Estimated by a model fitted to DFT

ordered Hf0.5Zr0.5O2 (Pc), complex of a beryllium-on-zirconium substitution and a boron-on-zirconium substitution, chemically ordered alloy
functional: estimated DFT-HSE06
pairing energy for B_{Zr}^0 + Be_{Zr}^+1 → (B_{Zr}-Be_{Zr})^+1 (positive = bound): 1.49 eV

Hf1 O2 (Pca21), complex of an interstitial chromium atom and a calcium-on-hafnium substitution
functional: ML-estimated DFT-HSE06
pairing energy for Ca_{Hf}^-2 + Cr_{i}^+3 → (Ca_{Hf}-Cr_{i})^+1 (positive = bound): 1.7 eV

rutile TiO2, complex of a magnesium-on-titanium substitution and a fluorine-on-oxygen substitution
functional: ML-predicted DFT-HSE06
pairing energy for Fermi level at the host's own trapped hole's level (positive = bound): 0.36 eV

sapphire (Al2O3), complex of a tantalum-on-aluminum substitution and a gallium-on-aluminum substitution
functional: surrogate DFT-HSE06
pairing energy for Ga_{Al}^0 + Ta_{Al}^+1 → (Ga_{Al}-Ta_{Al})^+1 (positive = bound): 0.09 eV

Ge-I, complex of a substitutional zinc dopant and a substitutional carbon dopant
functional: ML-predicted DFT-HSE06
pairing energy for C_{Ge}^0 + Zn_{Ge}^-2 → (C_{Ge}-Zn_{Ge})^-2 (positive = bound): 0.4 eV

cubic BAs (F-43m), complex of a tin-on-boron substitution and a germanium-on-boron substitution
functional: ML-estimated DFT-HSE06
pairing energy for Ge_{B}^+1 + Sn_{B}^+1 + e⁻ → (Ge_{B}-Sn_{B})^+1 (positive = bound): -0.55 eV